Surrogate-model predictions

crystal & symmetry & system & theory & result \\
\hline
monoclinic HfO2 & P21/c & vacancy of Hf next to a vacancy of Hf & ML-predicted HSE06 hybrid DFT & E_b for Vac_Hf^{2-} + Vac_Hf^{2-} -> (Vac_Hf-Vac_Hf)^{4-} (> 0 is attractive) 1.39 eV \\
alpha-aluminum oxide & - & titanium on the aluminum site adjacent to lithium on the aluminum site & estimated HSE06 hybrid DFT & E_b for Li_Al^{2-} + Ti_Al^{0} -> (Li_Al-Ti_Al)^{2-} (> 0 is attractive) 0.21 eV \\
4H-silicon carbide & - & chromium interstitial defect adjacent to a silicon-on-carbon antisite defect & ML-estimated HSE06 hybrid DFT & E_b for neutral pair from neutral constituents (> 0 is attractive) 0.6 eV \\